ordered Hf0.75Ti0.25O2 [P-1], point defect Ni_Ti by ML-r2SCAN with HSE06 band edges (remark: further charges may be stable) → transition level above valence band (0/-1) 1.5 eV
Na3LiCd4F12 [Pcca], Cd vacancy by ML-DD-RSH-CAM (remark: further charges may be stable) → transition level above valence band (0/-1) 3.3 eV
TiTeSe2O8 [C2/c], Cl on O's site by ML-DFT-HSE06 (remark: further charges may be stable) → transition level above valence band (0/-1) 2.8 eV
HgC3O4As3 [C2/m], As vacancy by ML-DFT-HSE06 (remark: further charges may be stable) → transition level above valence band (0/-1) 1.2 eV